CaScSi₆ (C2/m) was studied in ML-r²SCAN, where its interband ε2 (0.75 eV) equals 25.3.
Within ML-r²SCAN, ZrTiInN (P3̄m1) is found to have an interband ε2 (0.75 eV) of 37.7.
Within ML-r2SCAN+rVV10, Tl₆P₅F (C2/m) is found to have an interband ε2 (0.75 eV) of 10.3.
SY₂In (P6₃/mmc) was studied in ML-r²SCAN, where its interband ε2 (0.75 eV) equals 28.4.